Formula  Symmetry  Functional  Estimated band gap [eV]
SrAcCoTiO6  F-43m  ML-HSE06  3.59
TiZnO3  C2/m, No. 12  ML-DD-r2SCANH with spin-orbit coupling  5.20
PdCu2F5  Immm, No. 71  ML-HSE06  0.00
LaSbS3  P21/m, No. 11  ML-HSE06  1.22
LaSrAgF6  P-6, No. 174  ML-HSE06  5.56
VCaTlO5  C2/c, No. 15  ML-HSE06  3.25
MnCo(MoO4)F  P-1  ML-HSE06  2.44
GaRu2Ge  P63/mmc, No. 194  ML-HSE06  0.00
CaCuPtO4  C2/c  ML-HSE06  2.89
Cs4RuC6N6  C2/m, No. 12  ML-HSE06  5.66
Au4Ir2Bi2Ni2Co  R-3m, No. 166  ML-HSE06  0.00
V7Cu7Sn8Se24  P6/mmm  ML-HSE06  0.31